# Properties predicted by machine learning for known or invented materials

## MgIrSc2O6 (R-3)
ML-r2SCAN results
effective hole mass: 4.7 m_e

## La14ScSn (P4/mmm)
ML-r2SCAN results
estimated energy gap: 0.00 eV

## scandium(III) telluride (R-3c)
ML-r2SCAN results
conduction-band effective mass: 1.18 m_e

## Ga22H26N4O2S2 (P-1)
ML-r²SCAN+rVV10 results
effective hole mass: 2.68 m_e